Within ML-r2SCAN with HSE06's shift, melt-quenched amorphous In51Se49 (remark: a learned potential made the glass; this method failed a lab check) is found to have an estimated Tauc gap of 1.3 eV.
monolayer GaTe on Ti(10-11) was studied in ML-r2SCAN+rVV10 with HSE06 band edges (remark: this method failed a lab check), where its electron barrier equals 1.0 eV.